ML estimates for known or invented materials.

CaNb2O4 (010) (Pbcm)/CuSbS2 (001) (Pnma) | ML-r²SCAN+rVV10 (remark: this method failed a lab check) | work of separation per unit area 1.12 J m⁻²
Zn3P2 (100) (P4_2/nmc)/CaCl2 (010) (Pnnm) | ML-r²SCAN+rVV10 (remark: this method failed a lab check) | work of separation per unit area 0.57 J m⁻²
CoPt (001) (P4/mmm)/CaZrO3 (001) (Pnma) | ML-r²SCAN+rVV10 (remark: this method failed a lab check) | work of separation per unit area 1.80 J m⁻²
Pb2O3 (10-1) (P2_1/c)/LaCrO3 (100) (Pnma) | ML-r²SCAN+rVV10 (remark: this method failed a lab check) | work of separation per unit area 1.96 J m⁻²
Fm-3m Au(100) on P42/mnm MgF2(101) | ML-r²SCAN+rVV10 (remark: this method failed a lab check) | work of separation per unit area 0.47 J m⁻²
Ca4As2O (001) (I4/mmm)/RbTmO2 (10-14) (R-3m) | ML-r²SCAN+rVV10 (remark: this method failed a lab check) | work of separation per unit area 0.77 J m⁻²
Hf2Si (001) (I4/mcm)/VB2 (10-11) (P6/mmm) | ML-r²SCAN+rVV10 (remark: this method failed a lab check) | work of separation per unit area 4.48 J m⁻²
Ni2In3 (0001) (P-3m1)/SiO2 (100) (P4_12_12) | ML-r²SCAN+rVV10 (remark: this method failed a lab check) | work of separation per unit area 1.93 J m⁻²